Surrogate-model predictions for materials that may not exist

Within ML-r2SCAN+rVV10 shifted to the HSE06 gap, C8H16CuI6N4O4V (space group P2/c) is found to have an estimated onset above band gap of 0.06 eV.

NaBiCl4 (sodium bismuth chloride) (space group C2/c) was studied in ML-r2SCAN+rVV10 shifted to the HSE06 gap, where its estimated onset above band gap equals 0.09 eV.

Within ML-r2SCAN+U shifted to the HSE06 gap, KScF4 (potassium scandium fluoride) (space group Cmcm) is found to have an estimated onset above band gap of 0.25 eV.

Within ML-r2SCAN+U shifted to the HSE06 gap, Ba4ScW2O9 (barium scandium tungsten oxide) (space group P321) is found to have an estimated onset above band gap of 0.20 eV.

ZnBa2K2B4H20 (space group Cmm2) was studied in ML-r2SCAN shifted to the HSE06 gap, where its estimated onset above band gap equals 0.22 eV.

Fr2NaLuBr6 (francium sodium lutetium bromide) (space group Fm-3m) was studied in ML-r2SCAN+rVV10 shifted to the HSE06 gap, where its estimated onset above band gap equals 0.13 eV.

Within ML-r2SCAN shifted to the HSE06 gap, InAl2SbO7 (space group Imma) is found to have an estimated onset above band gap of 0.73 eV.

Within ML-r2SCAN+U shifted to the HSE06 gap, TlMo2F7 (space group P2/m) is found to have an estimated onset above band gap of 0.30 eV.

Cu2InAlTa2S9 (space group P-1) was studied in ML-r2SCAN+rVV10 shifted to the HSE06 gap, where its estimated onset above band gap equals 0.15 eV.

KTaI6 (potassium tantalum iodide) (space group C2/c) was studied in ML-r2SCAN shifted to the HSE06 gap with spin–orbit coupling, where its estimated onset above band gap equals 0.10 eV.

N2H8HfP4O13 (space group P-1) was studied in ML-r2SCAN+rVV10 shifted to the HSE06 gap, where its estimated onset above band gap equals 0.14 eV.

KSr2RuO5 (space group Immm) was studied in ML-r2SCAN shifted to the HSE06 gap, where its estimated onset above band gap equals 0.10 eV.

Within ML-r2SCAN shifted to the HSE06 gap, Na6PoS4 (space group P63mc) is found to have an estimated onset above band gap of 0.10 eV.

Within ML-r2SCAN+rVV10 shifted to the HSE06 gap, ordered K0.5Li0.5LaSe2 (space group P-1) is found to have an estimated onset above band gap of 0.43 eV.

Sr2NiTeO6 (space group R-3m) was studied in ML-r2SCAN+U shifted to the HSE06 gap, where its estimated onset above band gap equals 0.43 eV.

Na2CeF6 (sodium cerium fluoride) (space group P-31m) was studied in ML-r2SCAN shifted to the HSE06 gap, where its estimated onset above band gap equals 0.11 eV.

UKSbO6 (space group Pmmm) was studied in ML-r2SCAN shifted to the HSE06 gap, where its estimated onset above band gap equals 0.40 eV.

ordered Si0.5Ge0.5SeS (space group P-1) was studied in ML-r2SCAN+rVV10 shifted to the HSE06 gap, where its estimated onset above band gap equals 0.48 eV.

CaCl3 (calcium chloride) (space group P-1) was studied in ML-r2SCAN+U+rVV10 shifted to the HSE06 gap, where its estimated onset above band gap equals 0.09 eV.

Within ML-r2SCAN+U shifted to the HSE06 gap, CaSrFeVO6 (space group P1) is found to have an estimated onset above band gap of 0.17 eV.

CaCrP2O7 (space group Pnma) was studied in ML-r2SCAN shifted to the HSE06 gap, where its estimated onset above band gap equals 0.15 eV.

Within ML-r2SCAN+rVV10 shifted to the HSE06 gap, Na2CdTiSe4 (space group Pc) is found to have an estimated onset above band gap of 0.13 eV.

Cs2TlIn3F12 (cesium thallium indium fluoride) (space group R-3m) was studied in ML-r2SCAN shifted to the HSE06 gap, where its estimated onset above band gap equals 0.25 eV.

Within ML-r2SCAN+rVV10 shifted to the HSE06 gap, K2Hg3Si2O8 (space group Aea2) is found to have an estimated onset above band gap of 0.85 eV.

SrMgF6 (space group P2) was studied in ML-r2SCAN shifted to the HSE06 gap, where its estimated onset above band gap equals 0.01 eV.

Cs4CdU3O12 (cesium cadmium uranium oxide) (space group Im-3m) was studied in ML-r2SCAN shifted to the HSE06 gap with spin–orbit coupling, where its estimated onset above band gap equals 0.20 eV.

Within ML-r2SCAN+rVV10 shifted to the HSE06 gap, La3CsCBr6 (space group C2/m) is found to have an estimated onset above band gap of 0.13 eV.

Within ML-r2SCAN shifted to the HSE06 gap, Sc4Ta4InSb7Ir8 (space group P-1) is found to have an estimated onset above band gap of 0.44 eV.

Al3As2S7 (space group C2/c) was studied in ML-r2SCAN+rVV10 shifted to the HSE06 gap, where its estimated onset above band gap equals 0.20 eV.

ordered Al1.5Ga0.5Te3 (space group P-3) was studied in ML-r2SCAN+rVV10 shifted to the HSE06 gap, where its estimated onset above band gap equals 0.39 eV.

ordered In0.5Al0.5NdO3 (space group R-3) was studied in ML-r2SCAN shifted to the HSE06 gap (remark: 4f levels left out), where its estimated onset above band gap equals 0.30 eV.

MgI3 (magnesium iodide) (space group P-1) was studied in ML-r2SCAN+U+rVV10 shifted to the HSE06 gap, where its estimated onset above band gap equals 0.24 eV.